Estimated by a model fitted to DFT

With ML-r2SCAN+rVV10, we obtain for P63/mmc Zr2InN(0001) on P-3m1 Tm2O2S(0001) (remark: this method failed a lab check: work of separation) an interfacial work of separation of 2.75 J/m2.